Predictions of a model fitted to DFT for real and hypothetical materials:

## PbMg₃V₁₆O₃₆ in I4, tetragonal
ML-r2SCAN+U+rVV10 and HSE06 results
electronic permittivity: 4.4

## CuAl2SbTe2 in I-4m2
ML-r²SCAN results
electronic permittivity: 9

## Ni₂CdSiTe₄ in I4̄2m, tetragonal
ML-r²SCAN results
electronic permittivity by r2SCAN: 14

## CaSbO(AsO₄) in P2₁2₁2₁, orthorhombic
ML-r²SCAN results
electronic permittivity: 3.6